Estimated by a model fitted to DFT

compound & space group & case & method & result \\
\hline
ZnO & P63mc & +1 state of F(i), wurtzite & ML-estimated HSE06 & migration barrier 1.84 eV \\
Si & Fd-3m & Nb migration by the interstitial mechanism, diamond-cubic, charge +1 & ML-estimated HSE06 & diffusion barrier 1.97 eV \\
rutile SnO2 & - & -1 state of Re_Sn bound to a nearest-neighbour Sn vacancy & ML-r2SCAN & migration barrier 3.79 eV \\
SiC & - & Ti interstitial [+1], 4H & ML-estimated r2SCAN & migration barrier 3.03 eV \\